Surrogate-model predictions

formula; functional; remark; work of separation [J/m²]
hexagonal tungsten carbide (10-10) grown on hexagonal Mo2GaC(10-12); ML-r2SCAN+rVV10; -; 4
tetragonal platinum manganese (110) grown on hexagonal Ba4Ta2O9(0001); ML-r2SCAN+rVV10; this method failed a lab check: work of separation; 0.6
tetragonal Nb3B2(100) grown on monoclinic CuAl(11-2); ML-r2SCAN+rVV10; -; 4.1
tetragonal magnesium fluoride (110) grown on orthorhombic barium hydride (011); ML-r2SCAN+rVV10; -; 0.8
cubic TiRe(111) grown on cubic PrMg(111); ML-r2SCAN+rVV10; -; 3.6
cubic trinickel silicide (100) grown on rhombohedral barium hexafluoronickelate(IV) (10-10); ML-r2SCAN+rVV10; this method failed a lab check: work of separation; 2.2
tantalum(V) nitride (110) covered by titanium(0001); ML-r2SCAN+rVV10; this method failed its lab check; 4.1
orthorhombic GaO2H(100) grown on tetragonal silver aluminum telluride (110); ML-r2SCAN+rVV10; -; 0.6
orthorhombic GaO2H(100) grown on cubic cadmium telluride (100); ML-r2SCAN+rVV10; -; 0.4
cubic HoMg(100) grown on cubic cobalt chromite (100); ML-r2SCAN+rVV10; this method failed a lab check: work of separation; 4.5
cubic Nb3Au(100) grown on tetragonal molybdenum disilicide (001); ML-r2SCAN+rVV10; -; 4
rhombohedral MgAl2Se4(0001) grown on orthorhombic calcium orthogermanate (100); ML-r2SCAN+rVV10; -; 0.3
monoclinic zirconium trisulfide (001) grown on cubic zinc diselenide (110); ML-r2SCAN+rVV10; -; 0.3
orthorhombic BaAg2(112) grown on cubic TiW(100) [bcc (100)]; ML-r2SCAN+rVV10; -; 2
Fm-3m Rh(111) on Cmcm BaZnOS(010); ML-r2SCAN+rVV10; this method failed a lab check: work of separation; 1.6
trigonal titanium ditelluride (0001) grown on cubic boron arsenide (110); ML-r2SCAN+rVV10; this method failed a lab check: work of separation; 0.3
Pmmn Cu3Sn(021) on P6/mmm LaGa2(0001); ML-r2SCAN+rVV10; -; 2.4
tetragonal niobium phosphide (001) grown on orthorhombic scandium aluminate (100); ML-r2SCAN+rVV10; this method failed a lab check: work of separation; 1.9
hexagonal tantalum disilicide (0001) grown on rhombohedral sodium bismuthate (0001); ML-r2SCAN+rVV10; this method failed a lab check: work of separation; 4.6
cubic HoMg(100) grown on rhombohedral molybdenum disulfide (0001); ML-r2SCAN+rVV10; this method failed a lab check: work of separation; 1.8
orthorhombic LaRh(010) grown on cubic germanium(100); ML-r2SCAN+rVV10; this method failed a lab check: work of separation; 3.1
cubic copper(111) grown on hexagonal zinc oxide (11-20); ML-r2SCAN+rVV10; this method failed a lab check: work of separation; 1.4
TiSi-terminated pentatitanium trisilicide (0001) covered by tungsten(110); ML-r2SCAN+rVV10; this method has passed no lab check, and failed one on pairs that react; 4.7
orthorhombic Ru2Si(001) grown on cubic neodymium monoselenide (100); ML-r2SCAN+rVV10; -; 2.3
tetragonal hafnium silicate (100) grown on trigonal magnesium bromide (0001); ML-r2SCAN+rVV10; -; 0.2
hexagonal vanadium aluminum carbide (0001) grown on orthorhombic barium metaniobate (010); ML-r2SCAN+rVV10; this method failed a lab check: work of separation; 2.1
P6/mmm YSi2(10-10) on I41/amd Sn(100); ML-r2SCAN+rVV10; -; 1.1
cubic YAg(110) grown on tetragonal CaGeN2(110); ML-r2SCAN+rVV10; this method failed a lab check: work of separation; 2.1
hexagonal zirconium monotelluride (11-20) grown on orthorhombic nickel germanide (001); ML-r2SCAN+rVV10; -; 1.6
tetragonal niobium arsenide (101) grown on cubic MgRh2O4(110); ML-r2SCAN+rVV10; this method failed a lab check: work of separation; 3.5
hexagonal CoSn(0001) grown on tungsten(100) [Im-3m]; ML-r2SCAN+rVV10; -; 5.2
cubic Pd3Sn(111) grown on cubic yttrium dihydride (111); ML-r2SCAN+rVV10; -; 2.2